Machine-learning estimates, not calculations

At the ML-estimated r2SCAN+rVV10 level, CuPd(110) on GeO2(100) (rutile structure) (remark: this method failed a lab check: a work of adhesion's change between two substrates) shows a work of separation of 0.85 J/m². At the ML-estimated r2SCAN+rVV10 level, the potassium selenide (110) [Fm$\bar{3}$m]/magnesium sulfide (100) [Fm$\bar{3}$m] interface shows a work of separation of 0.45 J/m². At the ML-estimated r2SCAN+rVV10 level, the cobalt aluminide (100) [Pm$\bar{3}$m]/Gd$_{3}$GaO$_{6}$ (110) [Cmc2$_{1}$] interface (remark: this method failed a lab check: work of separation) shows a work of separation of 2.01 J/m². According to ML-estimated r2SCAN+rVV10, Fm-3m PbSe(110) on Fm-3m Mg2Ge(110) has a work of separation of 1.2 J/m². At the ML-estimated r2SCAN+rVV10 level, the ZrNi$_{3}$ (0001) [P6$_{3}$/mmc]/Ta$_{5}$N$_{6}$ (0001) [P6$_{3}$/mcm] interface shows a work of separation of 3.58 J/m². According to ML-estimated r2SCAN+rVV10, the nickel carbide (10$\bar{1}$4) [R$\bar{3}$c]/V$_{3}$B$_{4}$ (001) [Immm] interface has a work of separation of 5.26 J/m². According to ML-estimated r2SCAN+rVV10, the holmium monotelluride (100) [Fm$\bar{3}$m]/Sr$_{3}$P$_{4}$ (100) [Fdd2] interface (remark: this method failed a lab check: work of separation) has a work of separation of 1 J/m². According to ML-estimated r2SCAN+rVV10, gallium (010) on matlockite-type lanthanum oxybromide (001) (remark: this method failed a lab check: a work of adhesion's change between two substrates) has a work of separation of 0.33 J/m².